Surrogate-model predictions

Task: estimate the ML-estimated r²SCAN+rVV10 result for the cubic TiN(100)/rock-salt HgPo(100) interface.
Answer: work of separation per unit area 1.35 J m⁻²

Task: estimate the ML-estimated r²SCAN+rVV10 result for Fm-3m YSb(100) on Fm-3m TaC(100).
Answer: work of separation per unit area 1.07 J m⁻²

Q: What does ML-estimated r²SCAN+rVV10 give for Pm-3m KMgF3(100) on F-43m ZnSe(110)?
A: The work of separation per unit area is 0.33 J m⁻².

Q: What does ML-estimated r²SCAN+rVV10 give for the bcc W(111)/trigonal Pr2O2Se(0001) interface (remark: this method failed a lab check: work of separation)?
A: The work of separation per unit area is 2.08 J m⁻².

Task: estimate the ML-estimated r²SCAN+rVV10 result for the fcc Ac(100)/tetragonal Sr2TiO4(110) interface (remark: this method failed a lab check: work of separation).
Answer: work of separation per unit area 1.24 J m⁻²

Q: What does ML-estimated r²SCAN+rVV10 give for the cubic AcH2(110)/CsCl-type LiTl(110) interface?
A: The work of separation per unit area is 1.04 J m⁻².

Task: estimate the ML-estimated r²SCAN+rVV10 result for Pm-3m LaPd3(100) on Imm2 Cu2GeTe3(010).
Answer: work of separation per unit area 1.82 J m⁻²

Task: estimate the ML-estimated r²SCAN+rVV10 result for the tetragonal Fe2B(001)/orthorhombic IrGe(001) interface.
Answer: work of separation per unit area 3.35 J m⁻²

Q: What does ML-estimated r²SCAN+rVV10 give for a Rh(001) coating on WO2(100) (tugarinovite type) (remark: this method has passed no lab check, and failed one on pairs that react)?
A: The interface separation energy is 2.41 J m⁻².

Task: estimate the ML-estimated r²SCAN+rVV10 result for the cubic LaZn(110)/orthorhombic BaTiO3(100) interface (remark: this method failed a lab check: work of separation).
Answer: work of separation per unit area 2.7 J m⁻²

Task: estimate the ML-estimated r²SCAN+rVV10 result for the bcc W(110)/trigonal Sc2C(10-10) interface.
Answer: work of separation per unit area 3 J m⁻²

Q: What does ML-estimated r²SCAN+rVV10 give for the hexagonal NbAu2(10-11)/orthorhombic ZrGe2(010) interface?
A: The work of separation per unit area is 3.1 J m⁻².

Q: What does ML-estimated r²SCAN+rVV10 give for the tetragonal FePt(100)/delafossite PtCoO2(0001) interface?
A: The work of separation per unit area is 5.24 J m⁻².

Q: What does ML-estimated r²SCAN+rVV10 give for the hexagonal Cr2AlC(10-10)/cubic FeCo(110) interface?
A: The work of separation per unit area is 3.08 J m⁻².

Task: estimate the ML-estimated r²SCAN+rVV10 result for Fm-3m HfB12(100) on Pnna GeAsSe(001) (remark: this method failed a lab check: work of separation).
Answer: work of separation per unit area 1.12 J m⁻²

Q: What does ML-estimated r²SCAN+rVV10 give for the AuCu3-type TmIn3(100)/L21 Co2MnAl(100) interface?
A: The work of separation per unit area is 3.12 J m⁻².

Task: estimate the ML-estimated r²SCAN+rVV10 result for the cubic LaTe(100)/orthorhombic GeSe(100) interface (remark: this method failed a lab check: work of separation).
Answer: work of separation per unit area 1.02 J m⁻²

Q: What does ML-estimated r²SCAN+rVV10 give for the ZrSi2-type HfGe2(001)/chalcopyrite ZnSnSb2(110) interface (remark: this method failed a lab check: work of separation)?
A: The work of separation per unit area is 1.08 J m⁻².

Q: What does ML-estimated r²SCAN+rVV10 give for the cubic Nb3Pt(110)/chalcopyrite CuInTe2(110) interface (remark: this method failed a lab check: work of separation)?
A: The work of separation per unit area is 2.62 J m⁻².

Q: What does ML-estimated r²SCAN+rVV10 give for the tetragonal NbPd3(101)/rhombohedral NaTlO2(10-14) interface (remark: this method failed a lab check: work of separation)?
A: The work of separation per unit area is 3.92 J m⁻².

Q: What does ML-estimated r²SCAN+rVV10 give for I4/mmm TiGa3(101) on P42/mnm SnO2(101) (remark: this method failed a lab check: work of separation)?
A: The work of separation per unit area is 2.56 J m⁻².

Task: estimate the ML-estimated r²SCAN+rVV10 result for Pm-3m ZrIr3(110) on I4/mmm In(110).
Answer: work of separation per unit area 3.57 J m⁻²

Q: What does ML-estimated r²SCAN+rVV10 give for P4/mmm TiAlN2(001) [rock salt (100)] on P41212 Ti5Si4(001)?
A: The work of separation per unit area is 3 J m⁻².

Task: estimate the ML-estimated r²SCAN+rVV10 result for the hexagonal TiSe(10-10)/tetragonal MgF2(100) interface (remark: this method failed a lab check: work of separation).
Answer: work of separation per unit area 0.2 J m⁻²